Estimated by a model fitted to DFT

P42/mnm MoO2(100) on Pna21 MgSiN2(100) / ML-r²SCAN+rVV10 (remark: this method failed a lab check: work of separation) / work of separation 2.19 J m⁻²